Estimated by a model fitted to DFT

At the ML-r2SCAN+rVV10 level, P-3m1 Ti2O(0001) on P6/mmm AlB2(10-11) shows an interface separation energy of 4.75 J m⁻².

At the ML-r2SCAN+rVV10 level, an aluminum(100) (Fm-3m)/tantalum carbide (100) (Fm-3m) stack shows an interface separation energy of 1.66 J m⁻².

According to ML-r2SCAN+rVV10, Fd-3m Ge(100) on F-43m ZrCoBi(100) has an interface separation energy of 2.08 J m⁻².

At the ML-r2SCAN+rVV10 level, Pm-3m TiRu(100) on Fd-3m ZnFe2O4(100) (remark: this method failed a lab check: work of separation) shows an interface separation energy of 4.38 J m⁻².